Estimates, from a fitted model

# ML-estimated formation enthalpy [eV/atom]
ErPrO3 (Pnma, no. 62) = -3.8
tristrontium dinitride (Sr3N2) = -0.70
Tb6Ge2Ir6S23 = -1.2
Pd2Ga3 = -0.62
MgGa2Cl8 = -1.6
InV2Ti = -0.11
CoFeO3 (Pm-3m, no. 221) = -1.5
silver tetrathiotungstate (Ag2WS4) = -0.35
GaClSe = -1.1
TiH1.46F0.04 = -0.50
V8As = -0.26
MnF5 (C2/m, no. 12) = -2.0
B3P3PbSeO15 = -2.2
Y2Pr = -0.07
HgSnAlAs3 = -0.22
Na2C5O16 = -0.72